Machine-learning estimates, not calculations

Calculations on Cr migration by the interstitial mechanism in WS2 (space group P63/mmc) (bulk 2H, charge +2) with ML-predicted r²SCAN yield a migration barrier of 0.9 eV.